Surrogate-model predictions for possibly hypothetical materials (not simulated directly):

At the ML-r2SCAN + SOC level, RhBiO2S [#11] shows a valence-band spin-splitting energy of 0.00 meV.
According to ML-r2SCAN + SOC, LiLaBe2H8 [#147] has a valence-band spin-splitting energy of 0.00 meV.
According to ML-r2SCAN + SOC, LaYTa2Bi4Rh4 [#5] has a valence-band spin-splitting energy of 42.86 meV.
According to ML-r2SCAN + SOC, InAsS [#8] has a valence-band spin-splitting energy of 11.08 meV.
At the ML-r2SCAN + SOC level, Li2MgH4 [#155] shows a valence-band spin-splitting energy of 0.02 meV.
According to ML-r2SCAN + SOC, ordered Ba2AsBr0.5Cl0.5 [#166] has a valence-band spin-splitting energy of 0.00 meV.
According to ML-r2SCAN + SOC, K2TcOBr5 [#62] has a valence-band spin-splitting energy of 0.00 meV.
At the ML-r2SCAN + SOC level, Ca8In4As3PN16 [P21/c] shows a valence-band spin-splitting energy of 0.00 meV.
At the ML-r2SCAN + SOC level, MgCdOS [#69] shows a valence-band spin-splitting energy of 0.00 meV.
At the ML-r2SCAN + SOC level, Sc2Ag3SbSe6 [C2/m] shows a valence-band spin-splitting energy of 0.00 meV.
At the ML-r2SCAN + SOC level, NaAg3ZrSe4 [#215] shows a valence-band spin-splitting energy of 0.05 meV.
At the ML-r2SCAN + SOC level, C15H10Br2O [P-1] shows a valence-band spin-splitting energy of 0.00 meV.
At the ML-r2SCAN + SOC level, Ag4P2O7 [P-1] shows a valence-band spin-splitting energy of 0.00 meV.
According to ML-r2SCAN + SOC, Cd2InTaN4 [#121] has a valence-band spin-splitting energy of 5.93 meV.
At the ML-r2SCAN + SOC level, Mg10In2Hg3S16 [#140] shows a valence-band spin-splitting energy of 0.00 meV.
At the ML-r2SCAN + SOC level, Ge2H5N4Cl [#4] shows a valence-band spin-splitting energy of 0.28 meV.
According to ML-r2SCAN + SOC, K8LaY3Tl4F32 [#2] has a valence-band spin-splitting energy of 0.00 meV.
At the ML-r2SCAN + SOC level, SrZrTeO6 [P-31c] shows a valence-band spin-splitting energy of 0.00 meV.
According to ML-r2SCAN + SOC, Nb2Mo2O11 [#8] has a valence-band spin-splitting energy of 0.09 meV.
At the ML-r2SCAN + SOC level, TlCu7S4 [#68] shows a valence-band spin-splitting energy of 0.00 meV.
At the ML-r2SCAN + SOC level, La6MgHg3Au2O16 [P-3m1] shows a valence-band spin-splitting energy of 0.00 meV.
At the ML-r2SCAN + SOC level, C14H10CdI6O6 [#15] shows a valence-band spin-splitting energy of 0.00 meV.
According to ML-r2SCAN + SOC, S7H5N3Te [#14] has a valence-band spin-splitting energy of 0.00 meV.
According to ML-r2SCAN + SOC, MgAs2O6 [#12] has a valence-band spin-splitting energy of 0.00 meV.